Estimated by a model fitted to DFT

Calculations on chlorine at a substitutional site paired with scandium at a substitutional site (Cl<sub>C</sub>–Sc<sub>C</sub>) in cubic diamond (carbon) with ML-predicted HSE yield a binding energy (positive if they attract) (Cl_C(-1) + Sc_C(-1) → Cl_C–Sc_C(-2)) of 2.06 eV.

Calculations on fluorine at a substitutional site paired with iron at an interstitial site (F<sub>Ge</sub>–Fe<sub>i</sub>) in diamond-cubic germanium (Fd-3m, no. 227) with surrogate HSE yield a binding energy (positive if they attract) (Fermi level at mid-gap) of 1.19 eV.

With ML-HSE, we obtain for cobalt at an interstitial site paired with fluorine at an interstitial site (Co<sub>i</sub>–F<sub>i</sub>) in diamond cubic elemental silicon a binding energy (positive if they attract) (Co_i(+1) + F_i(-1) → Co_i–F_i(0)) of 0.95 eV.

Calculations on a lithium-on-gallium substitution paired with vanadium at an interstitial site in monoclinic gallium sesquioxide with ML-estimated HSE yield a binding energy (positive if they attract) (between neutral defects) of 6.8 eV.

With ML-estimated HSE, we obtain for As on Si's site next to Ta on Si's site in HfSiO4 (I41/amd) a binding energy (positive if they attract) (As_Si(-2) + Ta_Si(-1) → As_Si–Ta_Si(-3)) of 0.78 eV.

With surrogate HSE, we obtain for a carbon-on-oxygen substitution paired with a strontium-on-zinc substitution (C<sub>O</sub>–Sr<sub>Zn</sub>) in wurtzite zinc monoxide (P6<sub>3</sub>mc, no. 186) a binding energy (positive if they attract) (C_O(0) + Sr_Zn(0) → C_O–Sr_Zn(0)) of -0.16 eV.

Calculations on a boron-on-silicon substitution paired with sodium at an interstitial site (B<sub>Si</sub>–Na<sub>i</sub>) in zircon (ZrSiO<sub>4</sub>) with ML-estimated HSE yield a binding energy (positive if they attract) (B_Si(-1) + Na_i(-1) → B_Si–Na_i(-2)) of -0.02 eV.

With ML-HSE, we obtain for a cadmium-on-indium substitution paired with a germanium-on-indium substitution (Cd<sub>In</sub>–Ge<sub>In</sub>) in zincblende indium monophosphide a binding energy (positive if they attract) (Cd_In(-1) + Ge_In(+1) → Cd_In–Ge_In(0)) of 0.32 eV.

Calculations on Be on Zr's site next to interstitial Zr in monoclinic ZrO2 (P21/c) with ML-predicted HSE yield a binding energy (positive if they attract) (Fermi level at the host's own trapped hole's level) of 1.2 eV.

With ML-predicted HSE, we obtain for a vacant tin site paired with cobalt at an interstitial site (Va<sub>Sn</sub>–Co<sub>i</sub>) in α-tin(II) oxide a binding energy (positive if they attract) (v_Sn(-2) + Co_i(+2) → v_Sn–Co_i(0)) of 2.29 eV.

With ML-estimated HSE, we obtain for a barium-on-magnesium substitution paired with hydrogen at an interstitial site (Ba<sub>Mg</sub>–H<sub>i</sub>) in B1 magnesium monoxide a binding energy (positive if they attract) (between neutral defects) of 0.14 eV.

With surrogate HSE, we obtain for a sodium-on-boron substitution paired with a rhenium-on-boron substitution (Na<sub>B</sub>–Re<sub>B</sub>) in hexagonal boron nitride a binding energy (positive if they attract) (Na_B(0) + Re_B(+2) → Na_B–Re_B(+2)) of 1.47 eV.

Calculations on a gallium-on-oxygen substitution paired with a lithium-on-silicon substitution (Ga<sub>O</sub>–Li<sub>Si</sub>) in alpha-quartz silicon(IV) oxide with ML-HSE yield a binding energy (positive if they attract) (Ga_O(+1) + Li_Si(-2) → Ga_O–Li_Si(-1)) of 6.51 eV.

With ML-HSE, we obtain for a gallium-on-tungsten substitution paired with a vacant tungsten site (Ga<sub>W</sub>–Va<sub>W</sub>) in 2H-tungsten(IV) selenide (P6<sub>3</sub>/mmc, no. 194) a binding energy (positive if they attract) (Ga_W(-1) + v_W(0) → Ga_W–v_W(-1)) of 0.9 eV.

With surrogate HSE, we obtain for a vacant hafnium site paired with lithium at an interstitial site (Va<sub>Hf</sub>–Li<sub>i</sub>) in o-hafnium(IV) oxide (Pca2<sub>1</sub>, no. 29) a binding energy (positive if they attract) (between neutral defects) of 6.03 eV.

Calculations on interstitial Co next to interstitial Co in 3C-SiC (F-43m) with surrogate HSE yield a binding energy (positive if they attract) (between neutral defects) of -0.13 eV.

With surrogate HSE, we obtain for a silicon-on-titanium substitution paired with chlorine at an interstitial site (Si<sub>Ti</sub>–Cl<sub>i</sub>) in rutile titanium(IV) oxide (P4<sub>2</sub>/mnm, no. 136) a binding energy (positive if they attract) (between neutral defects) of 0.27 eV.

With ML-predicted HSE, we obtain for an antimony-on-gallium substitution paired with copper at an interstitial site (Sb<sub>Ga</sub>–Cu<sub>i</sub>) in alpha-gallium mononitride a binding energy (positive if they attract) (Sb_Ga(+2) + Cu_i(+1) → Sb_Ga–Cu_i(+3)) of -0.88 eV.

With surrogate HSE, we obtain for a zinc-on-molybdenum substitution paired with a vacant molybdenum site (Zn<sub>Mo</sub>–Va<sub>Mo</sub>) in 2H-moly disulfide a binding energy (positive if they attract) (Zn_Mo(0) + v_Mo(0) → Zn_Mo–v_Mo(0)) of 1.66 eV.

Calculations on an antimony-on-aluminum substitution paired with nitrogen at an interstitial site (Sb<sub>Al</sub>–N<sub>i</sub>) in rhombohedral lanthanum aluminium oxide (R-3c, no. 167) with estimated HSE yield a binding energy (positive if they attract) (Sb_Al(+2) + N_i(+2) → Sb_Al–N_i(+4)) of -0.69 eV.

With ML-predicted HSE, we obtain for a carbon-on-boron substitution paired with a phosphorus-on-boron substitution (C<sub>B</sub>–P<sub>B</sub>) in zincblende boron monoarsenide a binding energy (positive if they attract) (C_B(+1) + P_B(0) → C_B–P_B(+1)) of 0.63 eV.

With ML-predicted HSE, we obtain for a selenium-on-arsenic substitution paired with a strontium-on-gallium substitution (Se<sub>As</sub>–Sr<sub>Ga</sub>) in CuAu-I ordered In<sub>0.5</sub>Ga<sub>0.5</sub>As (an ordered alloy) a binding energy (positive if they attract) (Se_As(+1) + Sr_Ga(-1) → Se_As–Sr_Ga(0)) of 0.6 eV.

With ML-HSE, we obtain for a beryllium-on-silicon substitution paired with fluorine at an interstitial site (Be<sub>Si</sub>–F<sub>i</sub>) in zincblende Si<sub>0.5</sub>Ge<sub>0.5</sub> (an ordered alloy) a binding energy (positive if they attract) (between neutral defects) of 1.88 eV.

With ML-predicted HSE, we obtain for an aluminum-on-gallium substitution paired with a nitrogen-on-antimony substitution (Al<sub>Ga</sub>–N<sub>Sb</sub>) in cubic gallium(III) antimonide a binding energy (positive if they attract) (between neutral defects) of 0.31 eV.